About these data: all values are estimated by a machine-learned model of the named method and are neither calculated nor measured. Some random noise has been added.

ML-estimated HSE06 hybrid DFT puts the binding energy (positive means attraction) for neutral pair from neutral constituents for Au on Ge's site next to Se on O's site in alpha-quartz GeO2 (P3121) at 1.7 eV.
ML-estimated HSE06 hybrid DFT pairing energy for neutral defects (energy released on pairing) for H on O's site next to interstitial Li in cubic Sc2O3 (Ia-3): about 2.20 eV.
Based on ML-estimated HSE06 hybrid DFT, the binding energy (positive if they attract) (between neutral defects) for a defect pair of Co at the Zn position and vanadium at an interstitial site in ZnTe is estimated at 2.6 eV.
For a pair made of a Co interstitial defect and an Au interstitial defect in zinc-blende silicon carbide, the pair binding energy for neutral defects (isolated defects minus complex) at the ML-estimated HSE06 hybrid DFT level of theory is 2.2 eV.
In ML-estimated HSE06 hybrid DFT, the E_b (> 0 is attractive) for neutral pair from neutral constituents associated with a Na–Sc defect pair (Na_Ga–Sc_i) in GaSb-I is 1.81 eV.
For interstitial oxygen adjacent to sulfur on the oxygen site in tetragonal SrTiO₃ (#140), we find the ML-estimated HSE06 hybrid DFT pairing energy (neutral pair from neutral constituents, > 0 is attractive) to be 0.6 eV.
